Estimates, from a fitted model

ML-estimated average atomic volume [Å³]
rubidium uranium silver telluride (RbUAgTe3): 33.7
PuH12Cl3O6: 11.30
Au2ThBr6: 31.6
O1 Po1: 19.02
K2Pu7Cl18: 26.4
uranium silicide (USi6): 17.01
Cs3 H4 Na1 Np4 S26 Se4: 24.9
intermetallic U6Al43Nb4: 17.63
H1 K1 Se2 Te8 U1: 31.7
Ba1 F1 O6 Sb1 U1: 15.54
I2 N2 Ni1 O12 U1: 14.83
Al2 O8 Te2 U1: 15.47
uranium strontium fluoride (USrF5): 14.62
Ge2 Ir3 U1: 16.60
B4 Ru11 U3 (P6/mmm, No. 191): 13.77
sodium uranium oxide (Na3UO4): 13.34
uranium barium iron arsenide (U0.98Ba0.02FeAs2) (P4/nmm, No. 129): 18.39
U3Zn2H10C2O20: 11.32
protactinium tin oxide (Pa2Sn2O7): 15.09
calcium uranium sulfide (CaU2S5): 21.8
UTl0.85Cs0.15F5: 17.55
H3 Na1 O8 S1 U1: 12.07
intermetallic EuPu2: 31.2
Cl2 O11 Pu2 S4 (P-1, No. 2): 15.82